Surrogate-model predictions

P63/mmc Hf(10-10) on P4/mmm FePt(001)
functional: ML-estimated r²SCAN+rVV10
W_sep: 5.39 J m-2

Fd-3m LuIr2(111) on P-6m2 WC(10-10)
functional: ML-estimated r²SCAN+rVV10
W_sep: 4.21 J m-2

P4/nmm ZrS(001) on Pbam Pb3O4(100)
functional: ML-estimated r²SCAN+rVV10
remark: this method failed a lab check: work of separation
W_sep: 1.29 J m-2

Fm-3m ZrN(100) on Fm-3m YSe(100)
functional: ML-estimated r²SCAN+rVV10
W_sep: 0.89 J m-2

I4/mmm Ba4As2O(001) on Ia-3 Lu2O3(100)
functional: ML-estimated r²SCAN+rVV10
W_sep: 1.53 J m-2

I41/amd YVO4(100) on Fm-3m Cs2PtCl6(111)
functional: ML-estimated r²SCAN+rVV10
W_sep: 0.38 J m-2

Pnma PdSi(101) on I4/mmm In(101)
functional: ML-estimated r²SCAN+rVV10
W_sep: 1.69 J m-2

Pd(111) on NiGe(011) (MnP structure)
functional: ML-estimated r²SCAN+rVV10
remark: this method has passed no lab check, and failed one on pairs that react
W_sep: 3.36 J m-2

P-3m1 Ag2F(01-11) on P4mm PbTiO3(100)
functional: ML-estimated r²SCAN+rVV10
remark: this method failed a lab check: work of separation
W_sep: 1.23 J m-2

Pm-3m NdZn(110) on P-3m1 SiTe2(0001)
functional: ML-estimated r²SCAN+rVV10
W_sep: 1.96 J m-2

P-6m2 TaN(11-20) on Pm-3m NbO(100)
functional: ML-estimated r²SCAN+rVV10
W_sep: 3.71 J m-2

Pnnm PtO2(100) on F-43m InSb(110)
functional: ML-estimated r²SCAN+rVV10
W_sep: 2.25 J m-2

Cmcm ZrSi2(001) on Pnma GdGaO3(001)
functional: ML-estimated r²SCAN+rVV10
remark: this method failed a lab check: work of separation
W_sep: 1.54 J m-2

Fm-3m CoSi2(111) on Fm-3m LaBi(100)
functional: ML-estimated r²SCAN+rVV10
W_sep: 1.54 J m-2

Pm-3n V3Si(110) on I4/mmm WSi2(101)
functional: ML-estimated r²SCAN+rVV10
W_sep: 4.84 J m-2

P6_222 TaGe2(0001) on P6_3/mcm Y5Si3(0001)
functional: ML-estimated r²SCAN+rVV10
W_sep: 2.72 J m-2

Fm-3m Cu(110) on R-3m NaInSe2(10-14)
functional: ML-estimated r²SCAN+rVV10
remark: this method failed a lab check: work of separation
W_sep: 1.17 J m-2

P6_3/mmc Ru(10-11) on Pnma Ca2Ge(100)
functional: ML-estimated r²SCAN+rVV10
remark: this method failed a lab check: work of separation
W_sep: 1.93 J m-2

Pbcn Mo2C(010) on Fd-3m YPt2(111)
functional: ML-estimated r²SCAN+rVV10
W_sep: 3.84 J m-2

I4/mcm Nb5Ge3(101) on I4_1/amd Mo2N(101)
functional: ML-estimated r²SCAN+rVV10
W_sep: 4.62 J m-2

Pm-3m TaIr3(110) on R-3m Bi2Te3(0001)
functional: ML-estimated r²SCAN+rVV10
remark: this method failed a lab check: work of separation
W_sep: 2.24 J m-2

P-3m1 Sc2C(10-10) on Cmcm BaPdS2(110)
functional: ML-estimated r²SCAN+rVV10
remark: this method failed a lab check: work of separation
W_sep: 2.44 J m-2

P4/mbm V3B2(100) on Pm-3m Ti3AlN(110)
functional: ML-estimated r²SCAN+rVV10
W_sep: 5.02 J m-2

F-43m GaAs(110) on Pm-3m CsCl(100)
functional: ML-estimated r²SCAN+rVV10
W_sep: 0.52 J m-2